Q: What does ML-r2SCAN+rVV10 give for the (11-20) surface of MoO2F2 (space group R3c)?
A: The surface energy per unit area is 0.26 J/m2.

Task: estimate the ML-r2SCAN with HSE06 band edges result for Zn on Zr's site in Zn2ZrO4 (space group C2/m) (remark: further charges may be stable).
Answer: (+1/0) donor level above the valence band 0.77 eV

Q: What does ML-r2SCAN with hybrid band edges give for amorphous Nb0.9Hf0.1O2.1N0.23 on GaSb (remark: a learned potential made the glass; this method failed a lab check)?
A: The conduction band discontinuity (barrier for electrons) is 0.64 eV.

Q: What does ML-r2SCAN+rVV10 with HSE06 band edges give for Se-site Cu in Ag2CdGeSe2Te2 (space group Fmm2) (optimal growth conditions for forming the defect) (remark: further charges may be stable)?
A: The defect formation energy E^f for a mid-gap Fermi level is 1.44 eV.

Q: What does ML-r2SCAN+rVV10 with HSE06 band edges give for Pt3Sn(111) on Hf-ended orthorhombic perovskite-type strontium hafnate (010)?
A: The n-type barrier height is 3.18 eV.

Task: estimate the ML-r²SCAN result for Sr5Si3 on CdTe(110).
Answer: specific interfacial energy -1.34 J/m2

Q: What does ML-r2SCAN+U+rVV10 give for CoO5ScZr (010) (space group Cc)?
A: The surface energy per unit area is 1.59 J/m2.

Q: What does ML-r2SCAN+rVV10 give for NH4MgBr3 (space group P1)?
A: The hole mass is 2.87 m_e.

Task: estimate the ML-GGA-PBEsol result for Mg9Ni6Pd5Sc2 (space group R32).
Answer: bulk modulus K 100 GPa

Task: estimate the ML-r2SCAN with HSE06 band edges result for CdZnTe2(001) covered by tantalum hemicarbide (remark: this method failed a lab check).
Answer: n-type barrier height 0.70 eV

Q: What does ML-r2SCAN+rVV10 give for At4CaLi2 (space group Cm) (temperature: 300)?
A: The isotope-pure κ_ph at room temperature, averaged over directions (BTE, r2SCAN) is 0.71 W m⁻¹ K⁻¹.

Task: estimate the ML-r2SCAN+rVV10 result for the (101) facet of hexaiodobenzene (C6I6).
Answer: IP 5.76 eV

Task: estimate the ML model of the study of adsorption in HSE06+D4 (starting from r2SCAN+rVV10's structures) result for Mg2Pt9Zr (112) (space group P4/mmm).
Answer: ΔE_ads(CO) at the HSE06-D4 level -2.21 eV

Q: What does an ML model of a learned potential give for amorphous Ge24Ga9Se67?
A: The density (d) is 4.11 g/cm3.

Q: What does ML-r²SCAN give for amorphous Si63Mg37 oxynitride with 41% N (remark: a learned potential made the glass)?
A: The ε(0) is 8.3.

Task: estimate the ML-r²SCAN result for Ge4Ni6Y (space group R-3m) (remark: without LO-TO splitting).
Answer: top zone-centre optical mode 284 cm⁻¹

Q: What does ML-r2SCAN+rVV10 give for K3AsSe4 (space group Pnma)?
A: The hole mass is 2.33 m_e.

Q: What does an ML model of a learned potential give for amorphous S97La3 oxynitride with 37% N?
A: The density (d) is 3.16 g/cm3.

Task: estimate the ML-r2SCAN+rVV10 result for H17C19NO10 (space group Pna21).
Answer: electron effective mass 10.8 m_e

Q: What does ML-r²SCAN give for a neutral Al-site vacancy in AlP3S9 (space group P21/c) (Al-rich regime)?
A: The defect formation enthalpy ΔH_f is 5.61 eV.

Task: estimate the ML-r²SCAN result for Ni7Rh5 (space group P1).
Answer: unscreened plasma frequency 4.42 eV

Q: What does ML-r2SCAN+rVV10 give for Br16NaNdNp2Tl4 (space group P-1)?
A: The hole mass is 12.3 m_e.

Task: estimate the ML-r2SCAN with HSE06 band edges result for La-site Hg in double perovskite GeLa2MgO6 (remark: further charges may be stable).
Answer: (0/−1) acceptor level above the valence band 1.22 eV

Task: estimate the ML-r2SCAN+U result for the (101) surface of K2LiTa3O9 (space group Pbam) (from the bulk band edges).
Answer: IP 6.20 eV